Estimated by a model fitted to DFT

surrogate HSE06 gives arsenic on the hafnium site paired with tungsten at a hafnium site in polar orthorhombic HfO2 [Pca21] a stabilization energy of the pair in As_Hf(-3) + W_Hf(-4) → As_Hf–W_Hf(-7) of -0.68 eV.